Machine-learning estimates, not calculations

formula; theory; remark; separation work [J m-2]
TlBr(110)/cubic GaN(110) stack; ML-estimated r2SCAN+rVV10; -; 0.66
Ag(111)/PbClF(001) stack; ML-estimated r2SCAN+rVV10; this method failed a lab check: work of separation; 0.41
R-3m Ba3Nb2O8(0001) on P4/mbm RbAlF4(100); ML-estimated r2SCAN+rVV10; -; 0.51
P21/m Nb2Se3(10-1) on Pm-3m KTaO3(110); ML-estimated r2SCAN+rVV10; this method failed a lab check: work of separation; 0.64